Estimates from a network trained on simulations for real and hypothetical materials (not first-principles results):

According to ML-r2SCAN+rVV10, a (112)-oriented surface of ordered MgSn0.5Ge0.5As2 (I-4) has a γ_surf of 0.85 J m-2.

At the ML-r²SCAN level, the (110) surface of W3Re2O16 (C2) shows a γ_surf of 0.29 J m-2.